# Estimates from a network trained on simulations for possibly hypothetical materials

formula, space group, method, remark, result
monolayer MoTe2 on TiSe2, -, ML-r²SCAN+rVV10, -, unrelaxed work of separation 0.30 J/m²
a-Hf0.44Si0.37Ti0.19O2, -, ML-r²SCAN+rVV10, a learned potential made the glass, Young's modulus 102 GPa
PtSi2O6, P21/c, ML-DFT (r2SCAN), -, mean linear thermal expansion at 300 K 4.4 ppm/K
Mg-Pd-Zn compound Mg3Pd2Zn7, R-3m, ML-DFT (r2SCAN), -, plasma frequency 5.55 eV